ML estimates for materials that may not exist (not simulated directly)

YBiO3 (Pnma), bismuth–yttrium anti-site defect pair, charge: 0 by ML-r²SCAN => E_f (close antisite pair) 0.95 eV
V3MgAl2C (Fd-3m) by ML-r²SCAN => estimated VBM–CBM gap 0.00 eV
P63mc BeO(10-10) on Fd-3m Ge(100) by ML-r²SCAN+rVV10 with HSE06 band edges => Ev(BeO) - Ev(Ge) -4.59 eV
amorphous Ge58Al42 oxide by ML-r²SCAN+rVV10 (remark: a learned potential made the glass) => mass density (ρ) 3.78 g cm⁻³
Mg2Ir2Ge (C2/c), (100) face by ML-r²SCAN => electron work function 4.06 eV
Ta3MoPd2 (Fmm2) by ML-r²SCAN => estimated VBM–CBM gap 0.00 eV
interface of In0.5Al0.5As0.8125Sb0.1875 with InGaAs (In fraction 0.5625) (substrate: InP(001)) by ML-HSE06 with spin–orbit coupling (remark: this method failed a lab check) => Ev(In0.5Al0.5As0.8125Sb0.1875) - Ev(In0.5625Ga0.4375As) 0.00 eV
Ta2PdB2 (P4/mbm), (311) surface by ML-r²SCAN => specific surface energy 2.79 J m⁻²
bcc chromium, dilute Al impurity by ML-r²SCAN => heat of solution with respect to the pure elemental solute -0.40 eV
Ca3(BO3)2 (Pnnm), Ca migration by the vacancy mechanism, charge: 2, path: the easiest by ML-r²SCAN+U on a learned potential's paths => migration energy ΔEm 1.03 eV
largely disordered Hf3Ru/a-ZrO2 interface by ML-r²SCAN (remark: a learned potential made the glass) => ideal work of separation with unrelaxed surfaces 4.63 J m⁻²
BaTiP2O8 (P-3m1), neutral V(P), phosphorus chemical potential at its upper limit by ML-r²SCAN => formation energy 12.10 eV
tetragonal BaHCl (001)/rhombohedral BaTiO3 (11-20) by ML-r²SCAN+rVV10 (remark: this method failed a lab check) => work per unit area to separate the interface into two free surfaces 0.64 J m⁻²
K (110)/SiO2 (101) (α-cristobalite type) by ML-r²SCAN+rVV10 (remark: this method failed a lab check) => reversible work per unit area to separate the interface into two free surfaces 0.22 J m⁻²
BiCuO2F (P4mm), (001) surface, from the bulk band edges by ML-HSE06 => IP 6.63 eV
CuGeSbS (R3m) by ML-HSE06 with spin–orbit coupling => effective mass of electrons 0.236 m_0